# Learned estimates of DFT results

[ML-DFT (r2SCAN)] BaPb on amorphous Al2O3 (remark: a learned potential made the glass): work per unit area to separate the interface without relaxation = 1.55 J/m²
[ML-DFT (r2SCAN)] crystalline MoTa on amorphous Al2O3 with 2 O/nm² between them (remark: a learned potential made the glass): work per unit area to separate the interface without relaxation = 2.28 J/m²
[ML-DFT (r2SCAN)] ZrO2–crystalline Cr3TaC4 interface (remark: a learned potential made the glass): work per unit area to separate the interface without relaxation = 1.64 J/m²
[ML-DFT (r2SCAN)] largely disordered MoPt on amorphous HfO2 with 4.5 O/nm² between them (remark: a learned potential made the glass): work per unit area to separate the interface without relaxation = 3.03 J/m²
[ML-DFT (r2SCAN)] ZrO2–crystalline Ni3Ag interface, with 4.5 interfacial O atoms per nm² (remark: a learned potential made the glass): work per unit area to separate the interface without relaxation = 2.28 J/m²
[ML-DFT (r2SCAN)] HfSiO4–crystalline MoTiC2 interface, with 7 interfacial O atoms per nm² (remark: a learned potential made the glass): work per unit area to separate the interface without relaxation = 1.62 J/m²
[ML-DFT (r2SCAN)] Al2O3–Sb3Si interface, with 7 interfacial O atoms per nm² (remark: a learned potential made the glass): work per unit area to separate the interface without relaxation = 2.04 J/m²
[ML-DFT (r2SCAN)] ZrO2–largely disordered CrHf interface, with 7 interfacial O atoms per nm² (remark: a learned potential made the glass): work per unit area to separate the interface without relaxation = 3.82 J/m²
[ML-DFT (r2SCAN)] FeHf on amorphous Al2O3 (remark: a learned potential made the glass): work per unit area to separate the interface without relaxation = 3.19 J/m²
[ML-DFT (r2SCAN)] Al2O3–Au3Al interface (remark: a learned potential made the glass): work per unit area to separate the interface without relaxation = 1.22 J/m²
[ML-DFT (r2SCAN)] SiO2–crystalline Ta3Al interface (remark: a learned potential made the glass): work per unit area to separate the interface without relaxation = 2.38 J/m²
[ML-DFT (r2SCAN)] ZrO2–crystalline AlTc interface (remark: a learned potential made the glass): work per unit area to separate the interface without relaxation = 2.59 J/m²
[ML-DFT (r2SCAN)] Al2O3–crystalline Ca interface, with 4.5 interfacial O atoms per nm² (remark: a learned potential made the glass): work per unit area to separate the interface without relaxation = 2.63 J/m²
[ML-DFT (r2SCAN)] ZrO2–largely disordered AlHf interface (remark: a learned potential made the glass): work per unit area to separate the interface without relaxation = 3.65 J/m²
[ML-DFT (r2SCAN)] HfO2–crystalline YPdN2 interface, with 4.5 interfacial O atoms per nm² (remark: a learned potential made the glass): work per unit area to separate the interface without relaxation = 3.52 J/m²
[ML-DFT (r2SCAN)] ZrO2–NbZr interface, with 7 interfacial O atoms per nm² (remark: a learned potential made the glass): work per unit area to separate the interface without relaxation = 3.24 J/m²